Estimates, from a fitted model

For each compound: ML-estimated formation enthalpy [eV/atom]; ML-estimated melting point [kelvin]; ML-estimated average volume per atom [Å³]; ML-estimated linear thermal expansion coefficient [ppm/K]
Al5Si = -0.02 840 16.40 20.0
Co(SO3)F (#14) = -1.63 870 12.44 14.1
NaNdScSb3 = -0.94 1400 27.2 16.8
Cs2La = 0.07 500 78.4 41.3
Nb2H20I2BrN9 = -0.42 550 12.25 26.3
EuPd (#63) = -0.76 1300 24.9 19.6
SnW3O8 = -2.01 1400 12.48 6.7
Hg3P2F12 = -2.31 410 16.07 29.8
Ta2H15N6Br7 = -0.66 540 14.66 30.5
EuGe2 = -0.62 1300 23.3 15.8
Na3NiO3 (Cmce) = -1.48 1100 13.09 22.3
Ni3Sb4 = -0.26 1200 18.56 13.3
MnIrO4 = -1.33 1700 10.02 4.8
OF2 = -0.01 97 14.65 38.7
HfAl0.6Zn2.4 = -0.35 1400 16.35 13.7
NaLaCr2S5 = -1.42 1500 19.51 14.7
Ni2S3C = -0.21 1100 14.94 14.0
ScOCl = -3.34 1800 17.89 11.8
BiFe0.05Co0.95O2.982 = -1.28 1300 13.03 8.8
Cr3Bi = 0.15 1400 16.15 11.4
Nb2Ga6Fe5O20 = -2.16 1700 11.09 7.1
Rb5Na5SnO6 = -1.45 940 20.1 24.8
ErFe2SbAs2 = -0.58 1500 17.97 13.4
ZnCrPb2F9 = -2.61 1000 13.92 17.1
Ga1.74Ge1.26Hf = -0.48 1300 17.33 13.0
KS2 = -0.80 630 27.5 33.3
Rb2TiF6 = -3.44 850 16.41 26.9
NbMo2 = -0.04 2600 16.59 5.3
CeOs2 = -0.26 2100 18.58 6.9
Ag8GeAs6 = 0.03 920 19.66 19.8
Ni2C = 0.07 1400 9.23 11.7
CsO3 = -0.68 570 21.4 39.8